These calculated values have been blurred a little, so none is exact

When Be in place of one Al atom paired with Si substituting for Al in zinc-blende AlAs (F-43m) is calculated with approximate HSE06, the energy lowering upon pairing, Be_Al(-1) + Si_Al(+1) → Be_Al–Si_Al(0) is 0.13 eV.
When substitutional Ta on the Zr site next to the Y_Zr substitutional defect in monoclinic ZrO2 (P21/c) is calculated with approximate HSE06, the energy released by the reaction Ta_Zr(+1) + Y_Zr(-1) → Ta_Zr–Y_Zr(0) is 0.4 eV.
When the nearest-neighbour pair of As at a site normally held by Si and O at an interstitial site in α-quartz SiO2 is calculated with approximate HSE06, the binding energy (positive if they attract) (As_Si(+1) + O_i(0) → As_Si–O_i(+1)) is 0.31 eV.
When a single H interstitial with Hf substituting for Al as its nearest neighbour in alpha-Al2O3 (R-3c) is calculated with approximate HSE06, the binding energy of the +2 complex is -0.6 eV.
We ran approximate HSE06 on the Sc_Hf-Ti_Hf pair in o-HfO2 (Pca21) and found that its binding energy of the pair in charge state -3 is -0.45 eV.
We ran approximate HSE06 on substitutional P on the N site and one Ca atom in place of a host Ga atom side by side in wurtzite GaN (remark: Ca_Ga–P_N can rearrange into a lower defect) and found that its energy gain upon Ca_Ga(0) + P_N(+1) → Ca_Ga–P_N(+1) is 1.05 eV.
We ran approximate HSE06 on a complex of In in place of one Si atom and an extra, interstitial F atom in diamond cubic Si (Fd-3m) and found that its binding energy for all-neutral constituents is 1.94 eV.
When Cl occupying one O site in the first coordination shell of Sn on the Zn sublattice in wurtzite ZnO is calculated with approximate HSE06, the binding energy (positive if they attract) (Fermi level at the valence band's top) is -1.45 eV.
When the P_C substitutional defect and P substituting for C on neighbouring sites in diamond is calculated with approximate HSE06 (remark: P_C–P_C(0) has rearranged away from the named sites; the host may rearrange around P_C–P_C(0)), the pair binding energy (P_C(0) + P_C(0) → P_C–P_C(0)) is 2.14 eV.
We ran approximate HSE06 on B on the Si sublattice as a nearest neighbour of an empty O lattice site in Si2N2O (Cmc21) and found that its stabilization energy of the pair in B_Si(-1) + v_O(+2) → B_Si–v_O(+1) is 4.67 eV.
We ran approximate HSE06 on a complex of the Si_Hf substitutional defect and a single N atom replacing O at nearest-neighbour separation in Hf0.5Zr0.5O2 in hafnia's polar orthorhombic form, with Hf and Zr in alternate (001) planes (remark: N_O–Si_Hf(+7) may not be converged; the host may rearrange around N_O(+5); N_O(+5) may not be converged) and found that its energy released by the reaction N_O(+5) + Si_Hf(+1) + h⁺ → N_O–Si_Hf(+7) is 3.02 eV.
We ran approximate HSE06 on a single H interstitial paired with Ti occupying one Hf site at nearest-neighbour distance in hafnon, HfSiO4 and found that its pair binding energy for a Fermi level at mid-gap is 0.07 eV.
When the Mg_Ga-V_Ga complex in zinc-blende GaP (F-43m) is calculated with approximate HSE06 (remark: Mg_Ga–v_Ga(0) can rearrange into a lower defect; Mg_Ga–v_Ga can rearrange into a lower defect; v_Ga can rearrange into a lower defect), the charge-neutral pair binding energy is 1.1 eV.
We ran approximate HSE06 on the nearest-neighbour configuration of the P_Si substitutional defect and the B-on-C substitution in 4H-SiC (P63mc) and found that its binding energy of the neutral pair is 3.71 eV.
We ran approximate HSE06 on the first-neighbour pair formed by a single Sb atom replacing Si and the V_Si defect in zinc-blende SiGe (an ordered alloy) (remark: Sb_Si–v_Si(-2) can rearrange into a lower defect; Sb_Si–v_Si can rearrange into a lower defect) and found that its binding energy (positive if they attract) (Sb_Si(+1) + v_Si(-3) → Sb_Si–v_Si(-2)) is 1.41 eV.
When Ti substituting for Al next to Ga substituting for Al in wurtzite AlN is calculated with approximate HSE06, the pair binding energy at total charge +1 is -0.19 eV.